Values estimated by a neural network for real and hypothetical materials.

Compound & Method & Remark & Result \\
\hline
Fd-3m Y2Ti2O7(100) on C2/m HgCdO2(11-1) & ML-r2SCAN+rVV10 with HSE06 band edges & - & valence-band edge of the film above that of the substrate -0.5 eV \\
CaSnO$_{3}$/K$_{0.5}$Ag$_{0.5}$Ta$_{0.25}$Nb$_{0.75}$O$_{3}$ interface (substrate: Sr$_{0.5}$Pb$_{0.5}$Sn$_{0.25}$Ti$_{0.75}$O$_{3}$(001)) & an ML model of a dielectric-dependent hybrid with spin–orbit coupling & this method failed a lab check & valence-band edge of the first layer above that of the second layer -1.1 eV \\